formula & symmetry & method & phonon-limited resistivity at 300 K [μΩ cm] \\
\hline
MgAgPt & Cmcm & ML-r2SCAN & 6 \\
La2Pd2Ga3 & R-3m & ML-r2SCAN & 69 \\
Hf6B2N & P4_2/mnm & ML-r2SCAN & 70 \\
In2SbSe & P4/mmm & ML-PBEsol & 18 \\
Ti3Ta2C4 & C2/m & ML-r2SCAN & 26 \\
Sc2MnAl & Fm-3m & ML-PBEsol & 38 \\
Pa3B3C & Pca2_1 & ML-r2SCAN & 95 \\
RhTeS & P213 & ML-PBEsol & 83 \\
Sc2Mg12C3 & R-3m & ML-PBEsol & 11 \\
Pa4Mn3N & Pm-3m & ML-r2SCAN & 36 \\
InTa3 & Pm-3m & ML-PBEsol + spin-orbit coupling & 57 \\
Co3NiRh4 & Cmmm & ML-r2SCAN & 7 \\